# Output of a DFT surrogate for possibly hypothetical materials (not simulated directly)

Compound  Symmetry  Method  Mean electron effective mass [m_e]
In2YRbCl6  R3, No. 146  ML-r2SCAN+rVV10  1.6
La5NdAl6O18  P321  ML-DFT-r2SCAN  1.2
C9H13N3OSSn  P21, No. 4  ML-r2SCAN+rVV10  5
RhErSr3O6  R-3c, No. 167  ML-DFT-r2SCAN  6
BiInP2Se6  P-1  ML-r2SCAN+rVV10  0.4
Rb3AmNb2O8  P-3m1  ML-DFT-r2SCAN  19
SrZn(SO3)2  P21/c  ML-DFT-r2SCAN  2.5
Bi2Ge2Se5  P-3m1, No. 164  ML-HSE06 with spin-orbit coupling where it matters, over all directions  0.20
RbPSeCd2  Immm  ML-r2SCAN+rVV10  0.18
Ag6Si2O7  C2/m  ML-DFT-r2SCAN  0.6
Li3CsS2  P-3m1, No. 164  ML-r2SCAN+rVV10  0.5
In3ZnAsTe4  P1, No. 1  ML-r2SCAN+rVV10  0.12
HfTe7Ru7S9  Cm, No. 8  ML-r2SCAN+rVV10  0.8
YCoO3 (yttrium orthocobaltite)  Pnma, No. 62  ML-DFT-r2SCAN  1.5
ZnCaSi2O6  C2/c, No. 15  ML-DFT-r2SCAN  0.4
PuCs2O4  C2/m, No. 12  ML-DFT-r2SCAN  6
HgGdLiK3Cl9  P-1, No. 2  ML-r2SCAN+rVV10  1.4
CdCa2SbN  Cmc21, No. 36  ML-r2SCAN+rVV10  0.4
SnCs2Br2F4  I4/mmm, No. 139  ML-r2SCAN+rVV10  0.6
HgCd3Ge8S12  C2/c, No. 15  ML-DFT-r2SCAN  0.5
C8H18S2Te  C2/c, No. 15  ML-r2SCAN+rVV10  1.9
MnFr5Cl8  Cmmm, No. 65  ML-r2SCAN+U+rVV10  12
SnBa3P2N6  P-3m1, No. 164  ML-DFT-r2SCAN  0.5
PbRh2AgLiO6  P-1, No. 2  ML-DFT-r2SCAN  0.9